zircon-type ZrSiO$_{4}$, Mn$_\text{Si}$; ML-HSE06 (remark: further charges may be stable); trap level E$_{t}$ − E$_{v}$ (0/−1): 2.42 eV
Ga$_{3}$AsP$_{2}$ [P6$_{3}$mc], Li$_\text{Ga}$; ML-r2SCAN with HSE06 band edges (remark: further charges may be stable); trap level E$_{t}$ − E$_{v}$ (0/−1): 0.08 eV